ML estimates for known or invented materials (not simulated directly)

Q: What does ML-r2SCAN+U give for CaCu3Fe2P2O12 (space group Pn-3) (at 300 K)?
A: The k_L (no isotope scattering) is 5.9 W/m·K.

Q: What does ML-DFT-HSE06 give for melt-quenched amorphous As12S88 (at.%) (remark: a learned potential made the glass)?
A: The estimated band gap excluding tail states is 3.09 eV.

Q: What does ML-DFT-r2SCAN give for the (130) B1 Ba1 La3 N2 surface (space group Cmcm)?
A: The vacuum work function is 2.29 eV.

Task: estimate the ML-DFT-r2SCAN result for the Pt3Sn–β-Ga2O3(-201) interface.
Answer: specific interface energy γ_i 1.33 J m⁻²

Q: What does ML-r2SCAN+rVV10 with HSE06 band edges give for Cr(110) on rock salt-structured ScN(001)?
A: The electron injection barrier is -0.37 eV.

Q: What does ML-DFT-r2SCAN give for Cs1 K2 P4 Rb1 (space group I-4)?
A: The hole effective mass m_h* is 2.72 m_e.

Q: What does ML-HSE06 + SOC give for GaSb0.875As0.125/Al0.25Ga0.75As0.25Sb0.75 grown on InP(001) (remark: this method failed a lab check)?
A: The band offset CBM(second layer) − CBM(first layer) is 0.08 eV.

Q: What does an ML model of the study of a defect (r2SCAN+rVV10, against HSE06's band edges) give for a H interstitial defect (H(i)) in Cr15 O88 Ta16 Te1 (space group R3m) (remark: further charges may be stable)?
A: The ΔH_f of the defect at E_F = E_VBM + E_g/2 in its most favorable growth limit is -0.49 eV.

Q: What does an ML model of a dielectric-dependent hybrid + SOC give for SrTi0.25Sn0.75O3/AgSbO3 grown on SrTiO3(001) (remark: this method failed a lab check)?
A: The band offset VBM(first layer) − VBM(second layer) is -1.06 eV.

Task: estimate the ML-DFT-r2SCAN result for melt-quenched amorphous La0.55Si0.45O0.97N0.5 (remark: a learned potential made the glass).
Answer: estimated bandgap with tail states 3.06 eV

Task: estimate the ML-r2SCAN+rVV10 with HSE06 band edges result for P substituting for S (PS) in Ca1 S2 (space group C2/c) (remark: further charges may be stable).
Answer: (0/-1) level relative to the valence band maximum 1.23 eV

Task: estimate the ML-DFT-r2SCAN result for Cu1 N7 Sr6 W2 (space group P21/c).
Answer: hole effective mass m_h* 4.5 m_e

Q: What does ML-r2SCAN+rVV10 with HSE06 band edges give for LiCoO2(10-14) on a CdZnTe2(001) [zincblende (100)] substrate?
A: The band offset VBM(film) − VBM(substrate) is -1.84 eV.

Q: What does ML-r2SCAN with HSE06 band edges give for an As vacancy (VAs) in As6 K1 Rb1 Si6 (space group Pm) (remark: further charges may be stable)?
A: The (+1/0) level relative to the valence band maximum is 0.63 eV.

Q: What does ML-DFT-r2SCAN give for Ti3Ga4Ni7CN (space group P-1)?
A: The estimated band gap is 0.00 eV.

Task: estimate the ML-DFT-r2SCAN result for a neutral Ni vacancy in TaNi (space group Pm-3m) (Ni-rich).
Answer: formation energy 1.55 eV

Task: estimate the ML-DFT-r2SCAN result for N4 Pb1 Si1 W1 (space group P63).
Answer: hole effective mass m_h* 1.78 m_e

Task: estimate the ML-r2SCAN with HSE06's shift result for amorphous La85Ta15 oxide (remark: a learned potential made the glass; this method failed a lab check).
Answer: estimated Tauc gap 4.99 eV

Q: What does ML-r2SCAN with HSE06 band edges give for the W–ZnO(0001) interface (remark: this method failed a lab check)?
A: The electron injection barrier is -0.57 eV.

Q: What does ML-r2SCAN+rVV10 give for the (112) surface of InAlSb2 (space group P-4m2)?
A: The ionisation energy is 4.95 eV.

Q: What does ML-DFT-r2SCAN give for Ga1 La15 Ru3 Y5 (space group Im-3m)?
A: The bulk modulus B_0 is 34.5 GPa.

Q: What does ML-r2SCAN+rVV10 give for InSe monolayer supported on ZrC(100)?
A: The unrelaxed separation energy per unit area is 0.48 J m⁻².

Q: What does ML-HSE06 + SOC give for Mg0.875Hg0.125S/Zn0.875Hg0.125S grown on Al0.9375Ga0.0625P(110) (remark: this method failed a lab check)?
A: The band offset CBM(second layer) − CBM(first layer) is -0.17 eV.

Q: What does ML-HSE06 + SOC give for In0.4375Al0.375Ga0.1875P/Al0.6875In0.3125P grown on Si0.75Ge0.25(001) (remark: this method failed a lab check)?
A: The band offset CBM(second layer) − CBM(first layer) is -0.11 eV.

Q: What does ML-BEEF-vdW, on RPBE's structures give for the (10-11) Ga2 Ho1 Si2 surface (space group P-3m1)?
A: The BEEF-vdW sulfur adsorption energy E_ads is -1.36 eV.

Q: What does ML-r2SCAN+rVV10 give for S2 Se4 Si1 W2 (space group P-3m1)?
A: The bulk modulus B_0 is 49.6 GPa.

Q: What does ML-DFT-HSE06 give for the (001) surface of NiSb2O6 (space group P42/mnm) (from the bulk band edges)?
A: The ionisation energy is 7.86 eV.

Q: What does ML-r2SCAN on a learned potential's paths give for O vacancy (V(O)) diffusion in O5 Ru1 Sr1 (space group P4/nmm) (ion charge: -2, path: the easiest)?
A: The migration barrier is 0.73 eV.

Task: estimate the ML-r2SCAN+rVV10 with HSE06 band edges result for trigonal GeO2(10-10) on a LiB3O5(210) substrate.
Answer: band offset VBM(film) − VBM(substrate) -0.54 eV

Task: estimate the ML-DFT-r2SCAN result for Zn and Sr on each other's sites in Sr2ZnO2(SO4) (space group P21) (charge: 0).
Answer: E_f (close antisite pair) 2.34 eV

Q: What does ML-r2SCAN+rVV10 give for O1 Rb2 (space group R-3m)?
A: The E_form is -1.07 eV atom⁻¹.

Q: What does ML-DFT-r2SCAN give for the (001) surface of ScVSi (space group I4/mmm)?
A: The surface energy σ is 0.97 J m⁻².